Values estimated by a neural network for possibly hypothetical materials (not first-principles results):

* LaY2MgO in P4/mmm, no. 123: ML-r2SCAN ΔEf -1.27 eV per atom
* germanium-arsenic-selenium-sulfur glass (17 at.% Ge, 18 at.% As, 56 at.% Se and 9 at.% S): ML-r2SCAN (remark: a learned potential made the glass) static k value 8.7
* MgCd4Te5 in I-4m2, no. 119, Fe substituting for Mg (FeMg): ML-r²SCAN+rVV10 with HSE06 band edges (remark: further charges may be stable) trap level Et − Ev (0/-) 1.86 eV
* MoCo3 in P6_3/mmc, no. 194: ML-HSE06 estimated band gap Eg 0.00 eV
* KNaMgSiSe4 in C2/c: ML-r²SCAN+rVV10 rigidity modulus 12.3 GPa
* Ca8Ta16O31 in Pm, no. 6, Ca vacancy diffusion, ion charge: 3, path: the easiest: ML-r²SCAN on a learned potential's paths migration barrier Em 1.45 eV
* single-layer PtTe2/Sn(100) interface: ML-r²SCAN+rVV10 with HSE06 band edges (remark: this method failed a lab check) n-type Schottky barrier 0.68 eV
* amorphous SiO2/HfO2 with an oxide layer of 50% Ge and 50% Eu: ML-r2SCAN (remark: a learned potential made the glass; this method failed a lab check; the HfO2 is largely crystalline) ΔVth -0.262 V